Machine-learning estimates, not calculations

compound  theory  work of interfacial separation [J/m²]
CuAlO2(01-12) (R-3m)/TlBr(100) (Pm-3m) junction  estimated r2SCAN+rVV10  0.4